Machine-learning estimates, not calculations

Q: What does ML-estimated r2SCAN+rVV10 give for AgMg (110) on top of LiYF4 (112) (scheelite type) (remark: this method failed a lab check: a work of adhesion's change between two substrates)?
A: The work of separation W_sep is 0.5 J/m^2.